formula & symmetry & case & functional & result \\
\hline
Bi dissolved in Ta at 450 K & - & - & ML-DFT-r2SCAN & intergranular segregation free energy -0.76 eV \\
CaY$_5$Rh$_6$ & Immm, #71 & (011) face & an ML model of the study of adsorption in HSE06+D4 (starting from r²SCAN's structures) & energy of adsorption of oxygen from D4-corrected HSE06 -1.66 eV \\